Machine-learning estimates, not calculations

Formula & Symmetry & Case & Method & Remark & Result \\
\hline
CaF2 & - & Hf interstitial with charge +1, fluorite-type & surrogate r2SCAN & - & migration barrier 1.98 eV \\
tetragonal strontium titanate & - & strontium-site molybdenum neighboring vanadium at an interstitial site & ML-estimated HSE & - & E_bind (positive means attraction) for (Mo_Sr-vanadium_i)^3+ formed from Mo_Sr^1+ + vanadium_i^2+ 0.66 eV \\
monoclinic ZrO2 & P21/c & chlorine substituting for oxygen next to phosphorus replacing an oxygen atom & ML-HSE06 & - & fixed-charge binding energy for Cl_O(+1) + P_O(-1) → Cl_O–P_O(0) 0.51 eV \\
hafnon, HfSiO4 & - & aluminum on the hafnium site next to a lanthanum atom occupying a silicon site & surrogate HSE06 & - & binding energy with the Fermi level at the valence band's top 1.27 eV \\
germanium & - & complex of the Na_i defect and Si substituting for Ge at nearest-neighbour separation & estimated HSE06 & - & complex binding energy, Si_Ge(0) + Na_i(+1) → Si_Ge–Na_i(+1) -0.01 eV \\
4H-SiC & P63mc & complex of a carbon vacancy and an extra, interstitial fluorine atom & ML-estimated HSE06 & shallow levels aren't counted & ε(+1/0) − E_V 1.92 eV \\
monoclinic HfO2 & P21/c & Ag on Hf's site next to interstitial Be & ML-HSE06 & - & binding energy (positive if they attract) (Ag_Hf(-3) + Be_i(0) → Ag_Hf–Be_i(-3)) 0.79 eV \\
cubic Sc2O3 & Ia-3 & Ba at a Sc site next to interstitial H & estimated HSE06 & - & energy released by the reaction Ba_Sc(-1) + H_i(-1) → Ba_Sc–H_i(-2) 0.01 eV \\